Machine-learning estimates for known or invented materials (not first-principles results).

ML-r²SCAN run on Al6YZr2 (space group P6/mmm) finished: small-sphere absorption in water over the 700–1350 nm range = 5.02 μm²/μm³
ML-r²SCAN+rVV10 run on BiSc4Se2Sn (space group Imm2) finished: small-sphere absorption in water over the 700–1350 nm range = 6.70 μm²/μm³
ML-r²SCAN run on Y2Ru5GePt2 (space group P4/mbm) finished: small-sphere absorption in water over the 700–1350 nm range = 3.76 μm²/μm³
ML-r²SCAN run on Si5Sr4Zn3 (space group P-6m2) finished: small-sphere absorption in water over the 700–1350 nm range = 6.72 μm²/μm³
ML-r²SCAN run on Ag9S4Ta (space group Cmmm) finished: small-sphere absorption in water over the 700–1350 nm range = 6.03 μm²/μm³
ML-r²SCAN run on Al5CaLa4 (space group P4/mmm) finished: small-sphere absorption in water over the 700–1350 nm range = 3.62 μm²/μm³
ML-r²SCAN run on Ca2CuGe6Ni28Pt (space group C2/m) finished: small-sphere absorption in water over the 700–1350 nm range = 3.81 μm²/μm³
ML-r²SCAN+rVV10 run on Pd2ZrTe6 (space group C2/m) finished: small-sphere absorption in water over the 700–1350 nm range = 5.72 μm²/μm³
ML-r²SCAN run on Y3Ga9Al2 (space group Immm) finished: small-sphere absorption in water over the 700–1350 nm range = 3.03 μm²/μm³
ML-r²SCAN run on MgPd20Ru2Si8U3 (space group C2/m) finished: small-sphere absorption in water over the 700–1350 nm range = 4.64 μm²/μm³
ML-r²SCAN run on BaCaMn2Si2 (space group P-3m1) finished: small-sphere absorption in water over the 700–1350 nm range = 5.03 μm²/μm³
ML-r²SCAN run on CaMg2Sr3 (space group P63/mmc) finished: small-sphere absorption in water over the 700–1350 nm range = 5.61 μm²/μm³
ML-r²SCAN run on Ga5Mn2Ti (space group I4/mmm) finished: small-sphere absorption in water over the 700–1350 nm range = 3.88 μm²/μm³
ML-r²SCAN run on AlMg (space group R32) finished: small-sphere absorption in water over the 700–1350 nm range = 1.25 μm²/μm³
ML-r²SCAN run on AuBa2Mg2Ta6Zr3 (space group P4/mmm) finished: small-sphere absorption in water over the 700–1350 nm range = 5.09 μm²/μm³
ML-r²SCAN run on SbSeTb (space group Pnma) finished: small-sphere absorption in water over the 700–1350 nm range = 4.00 μm²/μm³
ML-r²SCAN run on Cu3La2Pd (space group Pmm2) finished: small-sphere absorption in water over the 700–1350 nm range = 5.35 μm²/μm³
ML-r²SCAN run on BaRhZn2 (space group P-1) finished: small-sphere absorption in water over the 700–1350 nm range = 6.16 μm²/μm³
ML-r²SCAN run on CaCoMnSb2 (space group I-4m2) finished: small-sphere absorption in water over the 700–1350 nm range = 5.66 μm²/μm³
ML-r²SCAN run on Os2PuSi2 (space group I4/mmm) finished: small-sphere absorption in water over the 700–1350 nm range = 6.84 μm²/μm³
ML-r²SCAN run on Al2GeZr (space group P4/mmm) finished: small-sphere absorption in water over the 700–1350 nm range = 4.18 μm²/μm³
ML-r²SCAN run on AlCa4Sc4SnZn (space group C2/m) finished: small-sphere absorption in water over the 700–1350 nm range = 5.96 μm²/μm³
ML-r²SCAN run on La2Cu (space group I4/mmm) finished: small-sphere absorption in water over the 700–1350 nm range = 4.86 μm²/μm³
ML-r²SCAN run on GaRuSc4Y2 (space group I422) finished: small-sphere absorption in water over the 700–1350 nm range = 5.76 μm²/μm³